# Values estimated by a neural network for possibly hypothetical materials (not simulated directly)

In$_{x}$Al$_{1-x}$As (x = 0.125)–In$_{0.0625}$Ga$_{0.9375}$P$_{0.6875}$Sb$_{0.3125}$ heterointerface grown on GaAs(001) by ML-HSE06+SOC -> estimated band gap E$_{g}$ of In$_{0.125}$Al$_{0.875}$As 1.9 eV
In$_{0.1875}$Ga$_{0.8125}$As$_{0.5}$P$_{0.5}$–In$_{0.125}$Al$_{0.625}$Ga$_{0.25}$P heterointerface grown on GaAs(110) by ML-HSE06+SOC -> estimated band gap E$_{g}$ of In$_{0.1875}$Ga$_{0.8125}$As$_{0.5}$P$_{0.5}$ 1.6 eV
AlAs$_{1-x}$Sb$_{x}$ (x = 0.9375)–Zn$_{0.25}$Cd$_{0.5}$Mg$_{0.25}$Se heterointerface grown on InAs(110) by ML-HSE06+SOC -> estimated band gap E$_{g}$ of AlAs$_{0.0625}$Sb$_{0.9375}$ 1.4 eV
Si$_{1-x}$Ge$_{x}$ (x = 0.9375)–In$_{x}$Ga$_{1-x}$P (x = 0.3125) heterointerface grown on GaAs(001) by ML-HSE06+SOC -> estimated band gap E$_{g}$ of Si$_{0.0625}$Ge$_{0.9375}$ 0.8 eV
Al$_{x}$Ga$_{1-x}$P (x = 0.1875)–InP heterointerface grown on Al$_{0.5}$Ga$_{0.5}$P(001) by ML-HSE06+SOC -> estimated band gap E$_{g}$ of Al$_{0.1875}$Ga$_{0.8125}$P 2.2 eV
CdS$_{1-x}$Te$_{x}$ (x = 0.25)–In$_{x}$Ga$_{1-x}$P (x = 0.8125) heterointerface grown on AlAs(001) by ML-HSE06+SOC -> estimated band gap E$_{g}$ of CdS$_{0.75}$Te$_{0.25}$ 1.3 eV
Ge/Zn0.5625Mg0.4375S on Ge(110) by ML-HSE06+SOC -> estimated band gap E$_{g}$ of Ge 0.7 eV
Zn0.4375Cd0.5625Se/In0.5Al0.5As0.6875Sb0.3125 on Zn0.625Cd0.375Se(001) by ML-HSE06+SOC -> estimated band gap E$_{g}$ of Zn$_{0.4375}$Cd$_{0.5625}$Se 1.7 eV
In$_{0.5}$Al$_{0.0625}$Ga$_{0.4375}$As–In$_{0.0625}$Al$_{0.9375}$As$_{0.625}$Sb$_{0.375}$ heterointerface grown on In$_{0.125}$Ga$_{0.875}$As(001) by ML-HSE06+SOC -> estimated band gap E$_{g}$ of In$_{0.5}$Al$_{0.0625}$Ga$_{0.4375}$As 0.8 eV
InP–Hg$_{x}$Mg$_{1-x}$S (x = 0.4375) heterointerface grown on InAs(001) by ML-HSE06+SOC -> estimated band gap E$_{g}$ of InP 1.0 eV
In$_{0.5625}$Al$_{0.4375}$As$_{0.9375}$P$_{0.0625}$–InP heterointerface grown on InAs(001) by ML-HSE06+SOC -> estimated band gap E$_{g}$ of In$_{0.5625}$Al$_{0.4375}$As$_{0.9375}$P$_{0.0625}$ 1.0 eV
In$_{x}$Al$_{1-x}$Sb (x = 0.0625)–InAs heterointerface grown on In$_{0.875}$Ga$_{0.125}$P(001) by ML-HSE06+SOC -> estimated band gap E$_{g}$ of In$_{0.0625}$Al$_{0.9375}$Sb 0.9 eV